Within ML-DFT (r2SCAN), Ca2TiAg15Pt (P-4m2, #115) is found to have an imaginary part of the interband dielectric function at 1.5 eV of 22.8.
NbMnB4 (P6/mmm, #191) was studied in ML-DFT (r2SCAN), where its net magnetization equals 0.424 Bohr magnetons per atom.
Within ML-r2SCAN+rVV10 and r2SCAN, AgInSiSe4 (I-4, #82) is found to have an E_bind of the hole polaron of 25.8 meV.
Within ML-DFT (r2SCAN), Ti3Mn21Al8 (Pm-3m) is found to have an imaginary part of the interband dielectric function at 5 eV of 7.90.
orthorhombic RbO(011) on top of rhombohedral MgB9N(10-11) was studied in ML-r2SCAN+rVV10 with HSE06 band edges, where its band offset CBM(RbO) − CBM(MgB9N) equals 1.13 eV.
V_O× in Na3ZnRh8O16 (Pm, #6) was studied in ML-DFT (r2SCAN), where its vacancy-induced Δμ_tot equals 0.000 μB.
Within ML-DFT (r2SCAN), K2Pt(BiO2)4I2 (P21/c, #14) is found to have a predicted minimum vertical gap between the valence and conduction bands of 1.86 eV.
Within ML-r2SCAN+rVV10, R-3 MgPSe3(0001) on C2/m HgCdO2(11-1) is found to have an interface dipole potential of -0.20 eV.
GdAs2O4 (I41/amd, #141) was studied in ML-r2SCAN+rVV10, where its maximum atomic magnetic moment μ_max equals 6.8 μB.
Within ML-DFT (r2SCAN), SrFe2 (P-3, #147) is found to have a resistivity–mean free path product (ρλ) of 30.0 ×10⁻¹⁶ Ω m².
YIr2P2 (P4/nmm, #129) was studied in ML-DFT (r2SCAN), where its cohesive energy equals 6.15 eV atom⁻¹.
SrLa2O4 (Fd-3m, #227) was studied in ML-DFT (r2SCAN), where its hole Fröhlich parameter α_h equals 4.9.